{"compound": "55.4ZrO₂–20.5Bi₂O₃–14.5HfO₂–9.6TeO₂ glass (mol%)", "method": "ML-r2SCAN", "remark": "a learned potential made the glass", "static relative permittivity ε_r": 23.3}
{"compound": "amorphous Lu45Si37Hf18 oxide", "method": "ML-r2SCAN", "remark": "a learned potential made the glass", "static relative permittivity ε_r": 11.0}
{"compound": "Sb₂₀Si₁₄Se₆₆ glass", "method": "ML-r2SCAN", "remark": "a learned potential made the glass", "static relative permittivity ε_r": 13.5}
{"compound": "Sn₂₆Sb₁₁Se₆₃ glass", "method": "ML-r2SCAN", "remark": "a learned potential made the glass", "static relative permittivity ε_r": 25.1}
{"compound": "Sb₂₇Ge₂₀Se₃₈Te₁₅ glass", "method": "ML-r2SCAN", "remark": "a learned potential made the glass", "static relative permittivity ε_r": 27.1}
{"compound": "Al₀.₇₄La₀.₂₆O₀.₇₁₉N₀.₅₂₁ glass", "method": "ML-r2SCAN", "remark": "a learned potential made the glass", "static relative permittivity ε_r": 14.7}
{"compound": "Ge₆₂Se₃₈ glass", "method": "ML-r2SCAN", "remark": "a learned potential made the glass", "static relative permittivity ε_r": 21.4}
{"compound": "86HfO₂-14GeO₂ glass (mol%)", "method": "ML-r2SCAN", "remark": "a learned potential made the glass", "static relative permittivity ε_r": 17.3}
{"compound": "Si₀.₇₉Ca₀.₁₂B₀.₀₉O₀.₆₄₈N₀.₇₉₂ glass", "method": "ML-r2SCAN", "remark": "a learned potential made the glass", "static relative permittivity ε_r": 7.49}
{"compound": "Ge₃₆Te₁₁S₅₃ glass", "method": "ML-r2SCAN", "remark": "a learned potential made the glass", "static relative permittivity ε_r": 10.0}
{"compound": "Ga₀.₅₇Al₀.₃₅Si₀.₀₄Sn₀.₀₄O₁.₂₁₈N₀.₂₁₅ glass", "method": "ML-r2SCAN", "remark": "a learned potential made the glass", "static relative permittivity ε_r": 10.7}
{"compound": "46.4Ta₂O₅–32.1Bi₂O₃–21.4TiO₂ glass (mol%)", "method": "ML-r2SCAN", "remark": "a learned potential made the glass", "static relative permittivity ε_r": 24.6}
{"compound": "amorphous Al86Si9Ga5 oxide", "method": "ML-r2SCAN", "remark": "a learned potential made the glass", "static relative permittivity ε_r": 8.3}
{"compound": "amorphous B44In30Sn14Zn12 oxide", "method": "ML-r2SCAN", "remark": "a learned potential made the glass", "static relative permittivity ε_r": 10.5}
{"compound": "amorphous Ti90La10 oxynitride with 63% N", "method": "ML-r2SCAN", "remark": "a learned potential made the glass", "static relative permittivity ε_r": 35.6}
{"compound": "54.9SiO₂–24.2HfO₂–9.9B₂O₃–11TiO₂ glass (mol%)", "method": "ML-r2SCAN", "remark": "a learned potential made the glass", "static relative permittivity ε_r": 6.71}
{"compound": "62.7SnO₂–18.4MgO–8.1In₂O₃–10.8WO₃ glass (mol%)", "method": "ML-r2SCAN", "remark": "a learned potential made the glass", "static relative permittivity ε_r": 14.6}
{"compound": "63.9B₂O₃-16.4SiO₂-13.1GeO₂-6.6ZnO glass (mol%)", "method": "ML-r2SCAN", "remark": "a learned potential made the glass", "static relative permittivity ε_r": 3.91}
{"compound": "Sb₃₂Ta₁₈Se₅₀ glass", "method": "ML-r2SCAN", "remark": "a learned potential made the glass", "static relative permittivity ε_r": 24.5}
{"compound": "As₃₇Ge₂₃Te₄₀ glass", "method": "ML-r2SCAN", "remark": "a learned potential made the glass", "static relative permittivity ε_r": 20.8}
{"compound": "78.8SiO₂–21.2Bi₂O₃ glass (mol%)", "method": "ML-r2SCAN", "remark": "a learned potential made the glass", "static relative permittivity ε_r": 9.1}
{"compound": "Hf₀.₇₃Al₀.₁₉Ba₀.₀₈O₁.₀₁N₀.₅₄₄ glass", "method": "ML-r2SCAN", "remark": "a learned potential made the glass", "static relative permittivity ε_r": 19.2}
{"compound": "95ZrO₂-5SiO₂ glass (mol%)", "method": "ML-r2SCAN", "remark": "a learned potential made the glass", "static relative permittivity ε_r": 23.1}
{"compound": "70.9Al₂O₃-18.8SiO₂-10.3SrO glass (mol%)", "method": "ML-r2SCAN", "remark": "a learned potential made the glass", "static relative permittivity ε_r": 8.2}
{"compound": "Si₄₀Te₂₉Co₂₅O₆ glass (density 2.116 g/cm³)", "method": "ML-r2SCAN", "remark": "a learned potential made the glass", "static relative permittivity ε_r": 14.7}
{"compound": "Si₆₂H₃₁O₇ glass (density 1.844 g/cm³)", "method": "ML-r2SCAN", "remark": "a learned potential made the glass", "static relative permittivity ε_r": 8.9}
{"compound": "75TiO₂–25BaO glass (mol%)", "method": "ML-r2SCAN", "remark": "a learned potential made the glass", "static relative permittivity ε_r": 22.7}
{"compound": "44.4GeO₂–44.4ZnO–11.1In₂O₃ glass (mol%)", "method": "ML-r2SCAN", "remark": "a learned potential made the glass", "static relative permittivity ε_r": 11.6}
{"compound": "B₀.₅₆Ga₀.₄₄ON₀.₃₃₃ glass", "method": "ML-r2SCAN", "remark": "a learned potential made the glass", "static relative permittivity ε_r": 7.6}
{"compound": "19.8La₂O₃–31.1ZrO₂–29.9HfO₂–19.2SiO₂ glass (mol%)", "method": "ML-r2SCAN", "remark": "a learned potential made the glass", "static relative permittivity ε_r": 19.4}
{"compound": "amorphous Sb39Si35Ga14Sn12 oxide", "method": "ML-r2SCAN", "remark": "a learned potential made the glass", "static relative permittivity ε_r": 9.2}
{"compound": "amorphous Zr63Hf27Si10 oxide", "method": "ML-r2SCAN", "remark": "a learned potential made the glass", "static relative permittivity ε_r": 20.2}